Estimated by a model fitted to DFT

## TiO2 (P42/mnm), vacancy-mediated Be diffusion, rutile, on Ti's site, paired with a vacancy of Ti, charge -6
ML-r2SCAN results
migration enthalpy: 1.34 eV

## zinc-blende SiC, Ru on C's site next to interstitial Na
ML-HSE06 results
remark: shallow levels aren't counted
transition level below conduction band (+4/+3): 1.88 eV

## silicon, Pt occupying one Si site directly beside an extra Co atom between lattice sites
ML-estimated HSE06 results
remark: shallow levels aren't counted
ε(0/-1) above the valence band maximum: 0.86 eV

## A-La2O3, C substituting for O directly beside the As-on-La substitution
ML-HSE06 results
remark: shallow levels aren't counted
ε(-1/-2) − E_V: 3.69 eV

## MgO (Fm-3m), vacant Mg site immediately neighbouring the O vacancy
estimated HSE06 results
remark: shallow levels aren't counted
(-1/-2) level measured from the valence band maximum: 5.05 eV

## HfZrO4 (Pc), Te replacing an O atom beside Hf replacing a Zr atom, an ordered alloy
surrogate HSE06 results
pair binding energy (Hf_Zr(0) + Te_O(0) → Hf_Zr–Te_O(0)): 0.29 eV

## low quartz (SiO2), nearest-neighbour pair of S on the O sublattice and Fe on the Si sublattice
ML-predicted HSE06 results
binding energy associated with Fe_Si(0) + S_O(0) → Fe_Si–S_O(0): 1.8 eV

## polar orthorhombic HfO2, Ta at a Hf site paired with a N_i interstitial
estimated HSE06 results
remark: shallow levels aren't counted
transition level above valence band (+3/+2): 1.7 eV